Estimates for ideal, clean interfaces

1. c-BN (110) on CsBr (110): estimated r2SCAN+rVV10 ideal work of separation 0.32 J/m2
2. Cr<sub>3</sub>C (011) on HoMg (100): estimated r2SCAN+rVV10 ideal work of separation 3.62 J/m2